A fitted model's guesses for materials that may not exist (not calculations).

Calculations on trigonal CaRh₃As₂ (No. 164) with ML-r2SCAN meta-GGA yield an interband part of Im ε(ω) at a photon energy of 1.5 eV of 21.

With ML-r2SCAN meta-GGA, we obtain for orthorhombic Hf₄CoNi₃ (No. 25) an interband part of Im ε(ω) at a photon energy of 1.5 eV of 29.